Surrogate-model predictions

Formula  Method  Remark  Result
Ir₃Si(001) [I4/mcm]/HfZrO₄(001) [P2₁] [ferroelectric hafnia (100)]  ML-r2SCAN+rVV10  this method failed a lab check: work of separation  work of separation per unit area 1.9 J m⁻²
TaN(100) [Fm3̄m]/TbZn(111) [Pm3̄m]  ML-r2SCAN+rVV10  -  work of separation per unit area 2.42 J m⁻²
K₂SnCl₆(111) [Fm3̄m]/CaF₂(111) [Fm3̄m]  ML-r2SCAN+rVV10  -  work of separation per unit area 0.35 J m⁻²
Mo₂GaC(101̄2) [P6₃/mmc]/HfS₂(0001) [P3̄m1]  ML-r2SCAN+rVV10  this method failed a lab check: work of separation  work of separation per unit area 1.06 J m⁻²
Pb(100) [Fm3̄m]/NbAs₂(001) [C2/m]  ML-r2SCAN+rVV10  -  work of separation per unit area 1.47 J m⁻²
Ccce AuSn4(001) on P-3m1 Sb2Te(0001)  ML-r2SCAN+rVV10  -  work of separation per unit area 0.5 J m⁻²
Cmcm TlI(111) on R-3m RbHoO2(10-11)  ML-r2SCAN+rVV10  -  work of separation per unit area 0.65 J m⁻²
Ag(111) [Fm3̄m]/WN(0001) [P6̄m2]  ML-r2SCAN+rVV10  -  work of separation per unit area 3.64 J m⁻²
film of Y(0001) on TaN(101̄0) (tungsten carbide type)  ML-r2SCAN+rVV10  this method has passed no lab check, and failed one on pairs that react  interface separation energy 3.18 J m⁻²
LaRh₂(111) [Fd3̄m]/Ca₄Sb₂O(001) [I4/mmm]  ML-r2SCAN+rVV10  this method failed a lab check: work of separation  work of separation per unit area 1.53 J m⁻²
Hf₂Te(001) [C2/m]/MoB₂(011̄2) [R3̄m]  ML-r2SCAN+rVV10  -  work of separation per unit area 2.09 J m⁻²
film of Ce(111) on SiO₂(110) (rutile type)  ML-r2SCAN+rVV10  this method failed a lab check: a work of adhesion's change between two substrates  interface separation energy 1.9 J m⁻²
TmMg(100) [Pm3̄m]/Na(110) [Im3̄m]  ML-r2SCAN+rVV10  -  work of separation per unit area 0.93 J m⁻²
film of Sn(100) on litharge-type PbO(001)  ML-r2SCAN+rVV10  this method failed a lab check: a work of adhesion's change between two substrates  interface separation energy 0.39 J m⁻²
Li(110) [Im3̄m]/W(110) [Pm3̄n]  ML-r2SCAN+rVV10  -  work of separation per unit area 2.4 J m⁻²
TaN(101̄1) [P6̄2m]/Ru₅Si₃(010) [Pbam]  ML-r2SCAN+rVV10  -  work of separation per unit area 3.31 J m⁻²
Ag(100) [Fm3̄m]/Pt₂Si(100) [I4/mmm]  ML-r2SCAN+rVV10  -  work of separation per unit area 2.48 J m⁻²
Au(110) [Fm3̄m]/Cd₂GeAs₄(001) [Pnma]  ML-r2SCAN+rVV10  this method failed a lab check: work of separation  work of separation per unit area 1.35 J m⁻²
CaCl₂(010) [Pnnm]/PtAs₂(110) [Pa3̄]  ML-r2SCAN+rVV10  -  work of separation per unit area 0.69 J m⁻²
RuGa₂(010) [Fddd]/BeO(112̄0) [P6₃mc]  ML-r2SCAN+rVV10  -  work of separation per unit area 0.5 J m⁻²
TiSi₂(001) [Cmcm]/PtSn(101̄0) [P6₃/mmc]  ML-r2SCAN+rVV10  -  work of separation per unit area 1.81 J m⁻²
CoSi₂(111) [Fm3̄m]/Cr₃Si(111) [Pm3̄n]  ML-r2SCAN+rVV10  -  work of separation per unit area 5.04 J m⁻²
ScGe(001) [Cmcm]/NaCl(100) [Fm3̄m]  ML-r2SCAN+rVV10  this method failed a lab check: work of separation  work of separation per unit area 0.37 J m⁻²
Pt(111) [Fm3̄m]/ZrGe₂(010) [Cmcm]  ML-r2SCAN+rVV10  -  work of separation per unit area 4.14 J m⁻²
NiAl(111) [Pm3̄m]/ZrO₂(111) [Fm3̄m]  ML-r2SCAN+rVV10  this method failed a lab check: work of separation  work of separation per unit area 1.44 J m⁻²
Pd(110) [Fm3̄m]/BiI₃(011̄2) [R3̄]  ML-r2SCAN+rVV10  this method failed a lab check: work of separation  work of separation per unit area 1.86 J m⁻²
Fm-3m Ir(100) on Fdd2 Ba3P4(110)  ML-r2SCAN+rVV10  this method failed a lab check: work of separation  work of separation per unit area 2.92 J m⁻²
Fm-3m Fe3Al(100) on Cmce Ba2PdF6(100)  ML-r2SCAN+rVV10  this method failed a lab check: work of separation  work of separation per unit area 1.25 J m⁻²
Bi(011̄5) [R3̄m]/LaAsTe(101) [Pnma]  ML-r2SCAN+rVV10  this method failed a lab check: work of separation  work of separation per unit area 0.52 J m⁻²
ZnSe(110) [F4̄3m]/Ca₃SiO(100) [Pnma]  ML-r2SCAN+rVV10  -  work of separation per unit area 1.07 J m⁻²
Fm-3m Al(100) on P4/nmm LaOF(101)  ML-r2SCAN+rVV10  this method failed a lab check: work of separation  work of separation per unit area 0.82 J m⁻²
Mg(101̄0) [P6₃/mmc]/TbZn(100) [Pm3̄m]  ML-r2SCAN+rVV10  -  work of separation per unit area 1.82 J m⁻²